Neural-network predictions for known or invented materials (not simulated directly).

ML-r²SCAN run on CuP₂ (copper diphosphide) in P1̄, P_Cu + Cu_P antisite pair, charge: 0 finished: energy cost of swapping two nearby atoms = 2.43 eV
ML-r²SCAN run on Mo₅In₂₂ in Fdd2, In_Mo + Mo_In antisite pair, charge: 0 finished: energy cost of swapping two nearby atoms = 1.84 eV
ML-r²SCAN run on W₃As₄ in R3̄, W_As + As_W antisite pair, charge: 0 finished: energy cost of swapping two nearby atoms = 4.46 eV
ML-r²SCAN run on NaGa₄Al₇O₁₆ in P6₃/mmc, Al_Na + Na_Al antisite pair, charge: 0 finished: energy cost of swapping two nearby atoms = 4.57 eV
ML-r²SCAN run on La₄Si₃O₁₂ in I4̄3d, La_Si + Si_La antisite pair, charge: 0 finished: energy cost of swapping two nearby atoms = 4.89 eV
ML-r2SCAN+U run on Fr4KLiFe2F12 in R-3m, Fr and K on each other's sites, charge: 0 finished: energy cost of swapping two nearby atoms = 0.94 eV
ML-r²SCAN run on Lu₃NbO₇ in Cmcm, Lu_Nb + Nb_Lu antisite pair, charge: 0 finished: energy cost of swapping two nearby atoms = 1.16 eV
ML-r²SCAN run on Co₃GaSn₂ in P6/mmm, Ga_Sn + Sn_Ga antisite pair, charge: 0 finished: energy cost of swapping two nearby atoms = 0.39 eV